Surrogate-model predictions

## Si, migration of the Ga interstitial, q = 0
estimated r2SCAN meta-GGA results
migration barrier: 1.08 eV

## 2H-WS2 in P63/mmc, Mn on W's site next to Mo on W's site
surrogate HSE06 hybrid DFT results
binding energy of the complex (positive if bound) for Mn_{W} (q = 0) + Mo_{W} (q = 0) -> (Mn_{W}-Mo_{W}) (q = 0): -0.1 eV

## alpha-Al2O3, O–F complex (O_{i}–F_{i})
ML-estimated HSE06 hybrid DFT results
binding energy of the complex (positive if bound) for F_{i} (q = 0) + O_{i} (q = +1) -> (F_{i}-O_{i}) (q = +1): 1.01 eV

## GaN, Ge–Ca complex (GeGa–CaGa)
surrogate HSE06 hybrid DFT results
remark: shallow levels aren't counted
(+/0) thermodynamic transition level above the valence band edge: 0.18 eV

## zircon-type HfSiO4, vacancy-assisted diffusion of substitutional S on O sites, q = +1
ML-predicted r2SCAN meta-GGA results
migration barrier: 3.33 eV

## alpha-quartz SiO2, H–Y complex (H_{i}–Y_{Si})
estimated HSE06 hybrid DFT results
binding energy of the complex (positive if bound) for Fermi level at the valence band maximum: 0.55 eV

## Ge, O–In complex (OGe–InGe)
ML-predicted HSE06 hybrid DFT results
remark: shallow levels aren't counted
(+/0) thermodynamic transition level above the valence band edge: 0.42 eV

## monoclinic HfO2 in P21/c, interstitial C next to interstitial F
ML-estimated HSE06 hybrid DFT results
binding energy of the complex (positive if bound) for C_{i} (q = +1) + F_{i} (q = -1) -> (C_{i}-F_{i}) (q = 0): 0.97 eV

## 2H-MoS2, I–C complex (IS–CS)
estimated HSE06 hybrid DFT results
binding energy of the complex (positive if bound) for C_{S} (q = -1) + I_{S} (q = +1) -> (C_{S}-I_{S}) (q = 0): 0.59 eV

## ZnO, O–N complex (O_{i}–N_{O})
surrogate HSE06 hybrid DFT results
remark: shallow levels aren't counted
(4+/3+) thermodynamic transition level below the conduction band edge: 2.37 eV

## BeO in P63mc, Sb migration by the interstitial mechanism, wurtzite, charge -1
ML-predicted HSE06 hybrid DFT results
migration barrier: 1.45 eV

## 4H-SiC in P63mc, In on Si's site next to Mn on C's site
ML-predicted HSE06 hybrid DFT results
remark: shallow levels aren't counted
(2+/+) thermodynamic transition level above the valence band edge: 0.73 eV

## anatase TiO2, H–Zn complex (H_{i}–Zn_{Ti})
estimated HSE06 hybrid DFT results
binding energy of the complex (positive if bound) for neutral defects: 2.83 eV

## CdTe, Cr–vacancy complex (Cr_{i}–Va_{Cd})
ML-predicted HSE06 hybrid DFT results
remark: shallow levels aren't counted
(2+/+) thermodynamic transition level above the valence band edge: 0.06 eV

## ZrSiO4 in I41/amd, Br on O's site next to interstitial N
ML-predicted HSE06 hybrid DFT results
remark: shallow levels aren't counted
(2+/+) thermodynamic transition level above the valence band edge: 2.21 eV

## InP, vacancy–F complex (VP–FP)
ML-HSE06 hybrid DFT results
remark: shallow levels aren't counted
(+/0) thermodynamic transition level below the conduction band edge: 0.24 eV

## GaP, migration of the Be interstitial, q = 0
surrogate r2SCAN meta-GGA results
migration barrier: 0.86 eV

## ZnSe, Na–Cu complex (Na_{i}–Cu_{i})
ML-predicted HSE06 hybrid DFT results
binding energy of the complex (positive if bound) for neutral defects: 0.87 eV

## monoclinic ZrO2 in P21/c, Ca on Zr's site next to interstitial C
surrogate HSE06 hybrid DFT results
remark: shallow levels aren't counted
(2+/-) thermodynamic transition level above the valence band edge: 3.28 eV

## InGaZnO4 in P2/m, Ge on Ga's site next to Nb on Zn's site, an ordered alloy
estimated HSE06 hybrid DFT results
remark: shallow levels aren't counted
(3+/2+) thermodynamic transition level above the valence band edge: 2.29 eV

## bixbyite In2O3 in Ia-3, Ag on In's site next to Be on In's site
ML-HSE06 hybrid DFT results
remark: shallow levels aren't counted
(+/0) thermodynamic transition level above the valence band edge: 0.85 eV

## ceria (CeO2) in Fm-3m, Se on O's site next to interstitial F
surrogate HSE06 hybrid DFT results
remark: shallow levels aren't counted
(+/-) thermodynamic transition level above the valence band edge: 1.76 eV

## AlN, Ta–S complex (TaAl–SN)
ML-predicted HSE06 hybrid DFT results
binding energy of the complex (positive if bound) for neutral defects: 1.1 eV

## C-type Y2O3, Mg–K complex (MgY–KY)
ML-estimated HSE06 hybrid DFT results
binding energy of the complex (positive if bound) for K_{Y} (q = -1) + Mg_{Y} (q = -1) -> (K_{Y}-Mg_{Y}) (q = -2): 0.6 eV

## 2H-WSe2 in P63/mmc, Be on W's site next to Mg on W's site
ML-predicted HSE06 hybrid DFT results
binding energy of the complex (positive if bound) for Be_{W} (q = -1) + Mg_{W} (q = 0) -> (Be_{W}-Mg_{W}) (q = -1): 1.18 eV

## beta-Si3N4 in P63/m, La on Si's site next to O on N's site
ML-HSE06 hybrid DFT results
binding energy of the complex (positive if bound) for neutral defects: 5.03 eV

## sinoite (Si2N2O), vacancy–Cl complex (VSi–ClN)
surrogate HSE06 hybrid DFT results
binding energy of the complex (positive if bound) for Cl_{N} (q = 0) + Va_{Si} (q = -3) -> (Cl_{N}-Va_{Si}) (q = -3): 4.35 eV

## diamond (C), Ga–Be complex (GaC–BeC)
surrogate HSE06 hybrid DFT results
remark: shallow levels aren't counted
(+/0) thermodynamic transition level above the valence band edge: 0.38 eV

## rutile GeO2 in P42/mnm, F on O's site next to Lu on Ge's site
ML-estimated HSE06 hybrid DFT results
remark: shallow levels aren't counted
(+/0) thermodynamic transition level above the valence band edge: 0.28 eV

## MgO, K–Y complex (K_{i}–Y_{Mg})
surrogate HSE06 hybrid DFT results
binding energy of the complex (positive if bound) for Fermi level in the middle of the gap: -0.44 eV

## beta-Ga2O3 in C2/m, S on O's site next to interstitial Cu
ML-HSE06 hybrid DFT results
remark: shallow levels aren't counted
(4+/2+) thermodynamic transition level above the valence band edge: 1 eV